ML-r²SCAN gives orthorhombic La2Ni3Re [Cmme, No. 67] a spin polarization ratio at the Fermi level of 0 %. ML-r²SCAN predicts that orthorhombic Sr4RhNi3 [Pmm2, No. 25] has a Debye-averaged speed of sound of 2.17 km s⁻¹. ML-r²SCAN predicts that orthorhombic SrPbSi2O6 [Cmcm, No. 63] has an electron effective mass m_e* along the c direction of 0.75 m_0. ML-r²SCAN predicts that monoclinic NbV2Se4 [C2/m, No. 12] has a stiffness matrix element C44 of 55.3 GPa. ML-DD-r2SCANH with spin-orbit coupling gives LaPrCr2O6 [Pmc21] (remark: 4f levels left out) a DD-r²SCANH direct–fundamental gap difference E_g,dir − E_g of 0.022 eV. ML-r²SCAN gives monoclinic La2NiAgGa [P2_1/m, No. 11] a B of 57 GPa. ML-r2SCAN+rVV10 gives tetragonal CaGa2Te4 [P-42m, No. 111] a maximum ω_LO(Γ) of 235 cm⁻¹. ML-r²SCAN predicts that cubic LaCuPtIn [F-43m, No. 216] has an optical reflectivity R at 633 nm of 64.5 %.